Machine-learning estimates.

Calculations on orthorhombic Bi1 Br1 Cl3 La3 O4 in Pnma with ML-r2SCAN+rVV10 yield an average electron effective mass of 3 m_e.
With ML-HSE06, we obtain for monoclinic Au2 Ba5 S2 in P2₁/c a predicted band gap of 0.0 eV.